MoO$_{3}$(100) (Pnma)/Ca$_{3}$AsN(110) (Pnma) / ML-r²SCAN+rVV10 (remark: this method failed a lab check) / ideal work of separation (W$_{sep}$): 1.63 J/m^2
LaZn(111) (Pm$\bar{3}$m)/NaBr(100) (Fm$\bar{3}$m) / ML-r²SCAN+rVV10 (remark: this method failed a lab check) / ideal work of separation (W$_{sep}$): 0.48 J/m^2
NbRh$_{3}$(110) (Pm$\bar{3}$m)/InN(10$\bar{1}$0) (P6$_{3}$mc) / ML-r²SCAN+rVV10 (remark: this method failed a lab check) / ideal work of separation (W$_{sep}$): 3.09 J/m^2
I41/a BaWO4(001) on P42/mnm MoO2(001) / ML-r²SCAN+rVV10 (remark: this method failed a lab check) / ideal work of separation (W$_{sep}$): 1.35 J/m^2